Machine-learning estimates, not calculations

| Compound | Theory | Remark | Work of separation [J/m²] |
|---|---|---|---|
| HoHg(110) (Pm-3m)/MgB2(10-11) (P6/mmm) interface | ML-r²SCAN+rVV10 | - | 2.21 |
| GaSb(110) (F-43m)/NaScO2(10-14) (R-3m) interface | ML-r²SCAN+rVV10 | - | 0.29 |
| CoSn2(110) (I4/mcm)/Sn(101) (I4_1/amd) interface | ML-r²SCAN+rVV10 | - | 1.46 |
| W2B(101) (I4/mcm)/Cu(100) (Fm-3m) interface | ML-r²SCAN+rVV10 | - | 3.91 |
| ErMg(111) (Pm-3m)/IrGe(101) (Pnma) interface | ML-r²SCAN+rVV10 | - | 3.46 |
| HfH2(101) (I4/mmm)/YSi2(103) (I4_1/amd) interface | ML-r²SCAN+rVV10 | - | 1.78 |
| ZrSi(001) (Cmcm)/ZrO2(11-1) (P2_1/c) interface | ML-r²SCAN+rVV10 | this method failed a lab check: work of separation | 1.51 |
| P-31c Ti6O(10-10) on I41/a HfGeO4(001) | ML-r²SCAN+rVV10 | this method failed a lab check: work of separation | 3.66 |
| P63/mmc RhTe(10-10) on Pm-3m SmRh(110) | ML-r²SCAN+rVV10 | - | 1.97 |
| PrH2(110) (Fm-3m)/La2TiO5(001) (Pnma) interface | ML-r²SCAN+rVV10 | this method failed a lab check: work of separation | 1.89 |
| Ba2PdF6(100) (Cmce)/Li3NbO4(100) (I-43m) interface | ML-r²SCAN+rVV10 | - | 0.69 |
| Re(0001)/baddeleyite-type ZrO2(111) | ML-r²SCAN+rVV10 | this method failed a lab check: a work of adhesion's change between two substrates | 1.61 |
| P4/mmm TiAl(001) on I41md NbAs(103) | ML-r²SCAN+rVV10 | - | 4.08 |
| TbMg(110) (Pm-3m)/TiAl3(112) (I4/mmm) interface | ML-r²SCAN+rVV10 | - | 2.08 |
| Au(111)/polar orthorhombic hafnia-type ZrO2(100) | ML-r²SCAN+rVV10 | this method failed a lab check: a work of adhesion's change between two substrates | 0.71 |
| W(100) (Im-3m)/Pb(111) (Fm-3m) interface | ML-r²SCAN+rVV10 | - | 2.79 |